Surrogate-model predictions for materials that may not exist.

C5H7N2O3PZn (P21/c, #14) by ML-HSE06 hybrid DFT → predicted band gap 4.8 eV
Cs2 Hf1 K2 Sc4 Se12 Th1 (P-1, #2) by ML-HSE06 hybrid DFT → predicted band gap 2.4 eV
InSbSe4 (Imma) by ML-HSE06 hybrid DFT → predicted band gap 0.1 eV
Ba1 Co1 S2 (Pmc21, #26) by ML-HSE06 hybrid DFT → predicted band gap 2.2 eV
O3 Ti1 Zr2 (R-3c, #167) by ML-HSE06 hybrid DFT → predicted band gap 0.0 eV
Al2 Ca1 N6 Si1 Sr3 (I-42m, #121) by ML-HSE06 hybrid DFT → predicted band gap 3.4 eV
Mg1 S4 Tb2 (Cmc21, #36) by ML-DD-RSH-CAM with spin-orbit coupling (remark: 4f levels left out) → predicted band gap 2.4 eV
Ca12 Cu2 O15 Sn1 (P21/m, #11) by ML-HSE06 hybrid DFT → predicted band gap 2.8 eV
tetragonal spinel NiRh2O4 by ML-HSE06+D3 → predicted band gap 2.6 eV
Li2 S1 Te1 (P1, #1) by ML-HSE06 hybrid DFT → predicted band gap 1.5 eV
Er2(SeO3)3 (P-1) by ML-HSE06 hybrid DFT (remark: 4f levels left out) → predicted band gap 5.5 eV
Ge1 I3 In1 (P-31m, #162) by ML-G0W0 with spin-orbit coupling → predicted band gap 2.2 eV
Bi1 Mg1 Se4 Y4 (I4/m, #87) by ML-HSE06 hybrid DFT → predicted band gap 0.0 eV
F2 I4 Nb1 Rb2 (C2/m, #12) by ML-HSE06 hybrid DFT → predicted band gap 2.3 eV
CsPaSb2 (R-3m) by ML-G0W0 with spin-orbit coupling → predicted band gap 1.3 eV
In3 Sn1 (I-42d, #122) by ML-HSE06 hybrid DFT → predicted band gap 0.0 eV
Ir1 Sb1 Se8 Y3 (C2/m, #12) by ML-HSE06 hybrid DFT → predicted band gap 0.5 eV
SbCd3AlSe5 (P1) by ML-HSE06 hybrid DFT → predicted band gap 1.5 eV
I3 Nb1 S1 (Pna21, #33) by ML-HSE06 hybrid DFT → predicted band gap 1.9 eV
F1 S1 Sc1 (P63/mmc, #194) by ML-HSE06 hybrid DFT → predicted band gap 3.1 eV
Co1 O6 Pd1 Sb1 (R3m, #160) by ML-HSE06 hybrid DFT → predicted band gap 2.3 eV
O2 Zr3 (Imm2, #44) by ML-HSE06 hybrid DFT → predicted band gap 0.0 eV
Ho2 O13 Sr4 Ti2 Zn2 (P-1, #2) by ML-HSE06 hybrid DFT (remark: 4f levels left out) → predicted band gap 4.3 eV
NaSi6N4 (P1) by ML-HSE06 hybrid DFT → predicted band gap 1.4 eV
Cd6 Fe4 O22 Ru1 Ta3 (Fmm2, #42) by ML-HSE06 hybrid DFT → predicted band gap 2.2 eV
Cr1 Na1 O6 Se2 (Pnma, #62) by ML-HSE06 hybrid DFT → predicted band gap 4.3 eV
Ca2 S6 Sb2 (R-3, #148) by ML-HSE06 hybrid DFT → predicted band gap 1.1 eV
Y4PtSe3 (Cmmm) by ML-HSE06 hybrid DFT → predicted band gap 0.0 eV
Co1 Ru6 Zr1 (P-1, #2) by ML-HSE06 hybrid DFT → predicted band gap 0.0 eV
Ag1 As2 S6 Tl1 Zn2 (I222, #23) by ML-HSE06 hybrid DFT → predicted band gap 2.5 eV
Mo3 Nd2 O12 (Pbcn, #60) by ML-HSE06 hybrid DFT (remark: 4f levels left out) → predicted band gap 5.6 eV
Ag1 Br5 Rb2 Sn1 (Cmc21, #36) by ML-HSE06 hybrid DFT → predicted band gap 3.0 eV